Surrogate-model predictions

estimated hybrid DFT (HSE06) predicts that an Al vacancy defect next to substitutional Sn on the Al site in alpha-Al₂O₃ has an association energy for Sn_Al¹⁺ + v_Al²⁻ -> (Sn_Al-v_Al)¹⁻ (positive = bound) of 1.45 eV.
surrogate hybrid DFT (HSE06) predicts that substitutional Ti on the Hf site next to substitutional Ca on the Hf site in ferroelectric orthorhombic HfO₂ (remark: shallow levels aren't counted) has a (0/2-) defect level above the top of the valence band of 1.26 eV.
ML-predicted hybrid DFT (HSE06) gives K at an interstitial site next to substitutional Cu on the Zn site in ZnO an association energy for Cu_Zn⁰ + Kᵢ¹⁺ + e⁻ -> (Cu_Zn-Kᵢ)⁰ (positive = bound) of 0.87 eV.
surrogate hybrid DFT (HSE06) predicts that Fe at an interstitial site next to substitutional Al on the Si site in beta-Si₃N₄ has an association energy for Al_Si⁰ + Feᵢ¹⁺ -> (Al_Si-Feᵢ)¹⁺ (positive = bound) of 1.48 eV.
estimated DFT (r2SCAN) predicts that interstitial Fe (Feᵢ) diffusion in MgO (+1 charge state) has a migration barrier of 0.41 eV.
estimated hybrid DFT (HSE06) gives substitutional Na on the Ga site next to substitutional As on the N site in GaN an association energy for As_N⁰ + Na_Ga²⁻ -> (As_N-Na_Ga)²⁻ (positive = bound) of -0.04 eV.
ML-hybrid DFT (HSE06) predicts that substitutional O on the Si site next to substitutional As on the Ge site in zincblende SiGe in F4̄3m (compositionally ordered alloy) has an association energy for As_Ge¹⁺ + O_Si⁰ -> (As_Ge-O_Si)¹⁺ (positive = bound) of 0.96 eV.
ML-hybrid DFT (HSE06) predicts that Co at an interstitial site next to substitutional As on the Ga site in β-Ga₂O₃ in C2/m has an association energy for EF = Ev + Eg/2 (positive = bound) of -1.32 eV.
surrogate hybrid DFT (HSE06) predicts that substitutional O on the C site next to substitutional In on the Si site in beta-SiC has an association energy for In_Si¹⁻ + O_C²⁺ -> (In_Si-O_C)¹⁺ (positive = bound) of 2.09 eV.
estimated hybrid DFT (HSE06) predicts that substitutional Fe on the Si site next to substitutional Cl on the O site in zircon-type HfSiO₄ has an association energy for Cl_O¹⁺ + Fe_Si²⁺ -> (Cl_O-Fe_Si)³⁺ (positive = bound) of -0.21 eV.
estimated hybrid DFT (HSE06) gives Na on Ti's site next to Te on O's site in rutile TiO2 in P42/mnm an association energy for Na_Ti³⁻ + Te_O²⁺ -> (Na_Ti-Te_O)¹⁻ (positive = bound) of 0.91 eV.
estimated hybrid DFT (HSE06) gives substitutional Te on the O site next to substitutional I on the O site in A-type La₂O₃ (remark: shallow levels aren't counted) a (1-/3-) defect level above the top of the valence band of 5.24 eV.